Estimates, from a fitted model

pretty sure the ML-estimated elastic constant C33 of chromium diselenide is 60 GPa